ML-r2SCAN+rVV10 gives glassy (ZrO₂)₀.₆₁(PbO)₀.₂₄(TiO₂)₀.₁₅ (remark: a learned potential made the glass) a Young modulus of 92 GPa.

ML-r2SCAN+rVV10 predicts that C₃H₄LiN₇O [P-1] (remark: without LO-TO splitting) has a highest Γ-point phonon frequency of 3424 cm⁻¹.

ML-r2SCAN+rVV10 with HSE06 band edges predicts that TiSi₂(010) [Cmcm] deposited on corundum-type Mg₄Nb₂O₉(0001) (remark: this method failed a lab check) has an electron barrier height of 0.7 eV.

ML-r²SCAN predicts that an amorphous SiO₂/HfO₂ stack with an oxide layer whose cations are 75% protactinium and 25% boron (remark: a learned potential made the glass; this method failed a lab check; the HfO2 is largely crystalline) has a Vth change of -0.23 V.

ML-r2SCAN with HSE06 band edges gives a NiZn contact on AlSb(001) (remark: this method failed a lab check) an electron barrier height of 0.9 eV.

ML-r²SCAN predicts that amorphous Hf74Ta17Mo9 oxide (remark: a learned potential made the glass) has a DC dielectric constant of 19.

an ML model of the study of adsorption in HSE06 (starting from r2SCAN's structures) predicts that the (114) surface plane of Ti-Y compound TiY₃ [I4/mmm] has a ΔE_H* (HSE06) of -1.2 eV.

ML-r²SCAN gives RaMgZnO3 [Cmcm] an average electron effective mass of 0.3 m0.

ML-r2SCAN+rVV10 gives tetragonal CuAl₂(110) on a trigonal MgCl₂(0001) substrate (remark: this method failed a lab check) an ideal work of separation of 0.2 J m⁻².

ML-r2SCAN+rVV10 with HSE06 band edges gives a Ce(001)/ZnGa₂O₄(001) stack an electron barrier height of 0.1 eV.

ML-r2SCAN with HSE06's shift gives glassy Hf₀.₇₄Lu₀.₂₆O₁.₀₅₅N₀.₅₄₃ (remark: a learned potential made the glass; this method failed a lab check) an estimated optical band gap Eg from the Tauc plot of 3.6 eV.

ML-r²SCAN gives the Ba_In + In_Ba antisite pair in barium indium niobate [C2/m] (charge: 0) an E_f (close antisite pair) of 3.9 eV.